# Estimates from a network trained on simulations for possibly hypothetical materials (not simulated directly)

| Compound | Symmetry | Method | Lowest Drude plasma frequency [eV] |
|---|---|---|---|
| Sc8Ga2Te | C2/m | ML-r²SCAN | 1.21 |
| tetragonal Ca₂PtCu₃Ba₄ | P4̄m2, no. 115 | ML-r²SCAN | 2.16 |